Surrogate-model predictions

Q: What does surrogate r2SCAN+rVV10 give for pyrochlore Bi$_2$Ru$_2$O$_7$(100) with a cubic Ta$_3$Al$_2$C(100) overlayer?
A: The work of separation (WoS) is 4.21 J/m^2.

Q: What does surrogate r2SCAN+rVV10 give for monoclinic MgWO$_4$(010) with a tetragonal Nb$_4$N$_5$(001) overlayer (remark: this method failed a lab check: work of separation)?
A: The work of separation (WoS) is 1.25 J/m^2.

Task: estimate the surrogate r2SCAN+rVV10 result for trigonal Tm$_2$O$_2$S(0001) with a C40 TaGe$_2$(0001) overlayer (remark: this method failed a lab check: work of separation).
Answer: work of separation (WoS) 1.61 J/m^2

Task: estimate the surrogate r2SCAN+rVV10 result for trigonal La$_2$O$_2$S(01-11) with a tetragonal BiOCl(001) overlayer.
Answer: work of separation (WoS) 0.44 J/m^2

Q: What does surrogate r2SCAN+rVV10 give for 1T-PtTe$_2$(0001) with a cubic YH$_2$(110) overlayer?
A: The work of separation (WoS) is 1.29 J/m^2.

Q: What does surrogate r2SCAN+rVV10 give for Pa-3 PtAs2(100) on P4/nmm NdOCl(001)?
A: The work of separation (WoS) is 0.59 J/m^2.

Task: estimate the surrogate r2SCAN+rVV10 result for cubic LaSb(100) with an orthorhombic Nb$_3$B$_4$(001) overlayer.
Answer: work of separation (WoS) 2.77 J/m^2

Q: What does surrogate r2SCAN+rVV10 give for orthorhombic TlF(100) with an orthorhombic Co$_2$Si(001) overlayer (remark: this method failed a lab check: work of separation)?
A: The work of separation (WoS) is 0.75 J/m^2.

Q: What does surrogate r2SCAN+rVV10 give for Pnma GeSe(001) on P63mc PbI2(0001)?
A: The work of separation (WoS) is 0.17 J/m^2.

Task: estimate the surrogate r2SCAN+rVV10 result for Pna21 MgGeN2(100) on R-3m TlErS2(0001).
Answer: work of separation (WoS) 0.32 J/m^2

Task: estimate the surrogate r2SCAN+rVV10 result for Pm-3m LaB6(111) on P63/mmc Pt2Si3(0001).
Answer: work of separation (WoS) 1.94 J/m^2

Q: What does surrogate r2SCAN+rVV10 give for tetragonal Mo$_5$Si$_3$(101) with a cubic Ir(111) overlayer?
A: The work of separation (WoS) is 5.24 J/m^2.

Q: What does surrogate r2SCAN+rVV10 give for cubic MgPd(111) with an A15 Nb$_3$Au(100) overlayer?
A: The work of separation (WoS) is 3.5 J/m^2.

Q: What does surrogate r2SCAN+rVV10 give for tetragonal AgTcO$_4$(001) with a scheelite-type CaZnF$_4$(001) overlayer?
A: The work of separation (WoS) is 0.8 J/m^2.

Task: estimate the surrogate r2SCAN+rVV10 result for tetragonal Nb$_5$Si$_3$(110) with a rhombohedral Bi(01-12) overlayer.
Answer: work of separation (WoS) 2.5 J/m^2

Task: estimate the surrogate r2SCAN+rVV10 result for hcp Os(10-11) with a L12 VIr$_3$(111) overlayer.
Answer: work of separation (WoS) 5.85 J/m^2

Task: estimate the surrogate r2SCAN+rVV10 result for monoclinic Ga$_2$Se$_3$(010) with a monoclinic Nb$_2$Se$_3$(10-1) overlayer (remark: this method failed a lab check: work of separation).
Answer: work of separation (WoS) 0.3 J/m^2

Q: What does surrogate r2SCAN+rVV10 give for 4H SiC(0001)A with an orthorhombic TcP$_3$(100) overlayer?
A: The work of separation (WoS) is 3.49 J/m^2.

Task: estimate the surrogate r2SCAN+rVV10 result for Im-3m Ir3Ge7(100) on Fm-3m Au(100).
Answer: work of separation (WoS) 2.17 J/m^2

Q: What does surrogate r2SCAN+rVV10 give for Pnma PdSi(101) on P21/c NdPO4(010) (remark: this method failed a lab check: work of separation)?
A: The work of separation (WoS) is 0.52 J/m^2.

Task: estimate the surrogate r2SCAN+rVV10 result for cubic SrO(100) with a cubic Bi$_2$Sn$_2$O$_7$(110) overlayer.
Answer: work of separation (WoS) 1.01 J/m^2

Task: estimate the surrogate r2SCAN+rVV10 result for rhombohedral AlF$_3$(01-12) with a cubic RuAl(110) overlayer (remark: this method failed a lab check: work of separation).
Answer: work of separation (WoS) 0.44 J/m^2

Task: estimate the surrogate r2SCAN+rVV10 result for Ni(111) in contact with Li$_2$CO$_3$(001) (remark: this method failed a lab check: a work of adhesion's change between two substrates).
Answer: interfacial cleavage energy 0.5 J/m^2

Q: What does surrogate r2SCAN+rVV10 give for Fd-3m Ge(111) on F-43m GaAs(110)?
A: The work of separation (WoS) is 1.28 J/m^2.